# Predictions of a model fitted to DFT for possibly hypothetical materials (not simulated directly)

Compound  Symmetry  Case  Theory  Ionization potential (IP) [eV]
AGS  I-42d  (102) facet, from the bulk band edges  ML-HSE06 hybrid DFT  6.6
PtWBa2O6  Fm-3m  (111) facet, from the bulk band edges  ML-r2SCAN meta-GGA  4.0